Machine-learning estimates, not calculations

At the ML-r2SCAN+rVV10 level, the HoTl(100)/YMg(110) interface shows a separation work of 2.2 J/m^2.